Neural-network predictions:

When Nb5Mo4Mn in #123 is calculated with ML-r²SCAN, the plasma frequency ωp is 5.69 eV.
We ran ML-r2SCAN+rVV10 with HSE06 band edges on P42/mnm GeO2(100) on P-3m1 ZrSe2(0001) and found that its valence band lineup (film measured from the substrate) is -3.32 eV.
We ran ML-r²SCAN on the Cs2Li2CuGaS4 (010) surface in #72 and found that its surface energy σ is 0.27 J m-2.
We ran ML-r²SCAN on an AgZr/a-HfSiO4 gate stack (remark: a learned potential made the glass; this method failed a lab check) and found that its Φm,eff is 3.95 eV.